{"formula": "Fe2HfZn", "sg": "P4/mmm", "xc": "ML-r2SCAN meta-GGA", "maximum plasma energy ħω_p [eV]": 4.13}
{"formula": "Ce2MnY3", "sg": "P21/c", "xc": "ML-r2SCAN meta-GGA", "maximum plasma energy ħω_p [eV]": 1.51}
{"formula": "Mn4InAl5", "sg": "I4mm", "xc": "ML-r2SCAN meta-GGA", "maximum plasma energy ħω_p [eV]": 4.13}
{"formula": "Lu3MnNi2O24P6", "sg": "R3", "xc": "ML-r2SCAN+U", "maximum plasma energy ħω_p [eV]": 0.37}